# ML estimates for known or invented materials (not simulated directly)

| Formula | Space group | Functional | Hole effective mass [m_e] |
|---|---|---|---|
| monoclinic CaAl2Sb2 | P2/m, monoclinic | ML-DFT-r2SCAN | 0.292 |
| MgAl14Zn7Sn8Bi2O48 | P21 | ML-r2SCAN+rVV10 | 5.3 |
| C5H8NO8PSr2 | P-1 | ML-r2SCAN+rVV10 | 14.8 |
| orthorhombic Na2Si2O5 | Pbcn, orthorhombic | ML-DFT-r2SCAN | 9.7 |
| tetragonal ordered Zn2Si0.5Sn0.5Te4 | I-42m, tetragonal | ML-DFT-r2SCAN | 0.53 |
| CsYGeI6 | P312 | ML-r2SCAN+rVV10 | 9.1 |
| triclinic Pt4Ge3Sb2Te3 | P1, triclinic | ML-r2SCAN+rVV10 | 0.241 |
| Zn2TeO4 | C2 | ML-r2SCAN+U | 3.02 |
| tetragonal ordered LiHf0.75Zr0.25CoSn | P-42m, tetragonal | ML-DFT-r2SCAN | 1.29 |
| SrLa2SnBr6 | R3 | ML-r2SCAN+rVV10 | 4.4 |
| orthorhombic ordered Rb6In1.5Ga1.5As5 | Cmce, orthorhombic | ML-r2SCAN+rVV10 | 3.14 |
| monoclinic K3Er(SO4)3 | Pc, monoclinic | ML-DFT-r2SCAN | 26.3 |
| triclinic C7H17I3NOMn | P-1, triclinic | ML-r2SCAN+rVV10 | 7.0 |
| Na3AuTe2 | R-3c | ML-r2SCAN+rVV10 | 1.03 |
| monoclinic Na5Nb2F13 | C2/m, monoclinic | ML-DFT-r2SCAN | 29.3 |
| orthorhombic Cs2K2RbAuCl2O10 | Pnnm, orthorhombic | ML-DFT-r2SCAN | 12.6 |
| BaYGaS4 | P21/m | ML-DFT-r2SCAN | 0.75 |
| cubic Li2FeO4 | Fd-3m, cubic | ML-r2SCAN+rVV10 | 2.86 |
| triclinic KReH2F8 | P-1, triclinic | ML-r2SCAN+rVV10 | 27.4 |
| monoclinic NaCu2BP2O8(OH)2 | C2/c, monoclinic | ML-DFT-r2SCAN | 10.4 |
| trigonal CaPtMoO6 | P312, trigonal | ML-r2SCAN+rVV10 | 2.85 |
| monoclinic Cs2Sc2HfTe6 | C2/m, monoclinic | ML-r2SCAN+rVV10 | 0.37 |
| Ga2GeO5 | P6/m | ML-DFT-r2SCAN | 5.9 |
| tetragonal CsKPbCl4 | I4mm, tetragonal | ML-r2SCAN+rVV10 | 0.36 |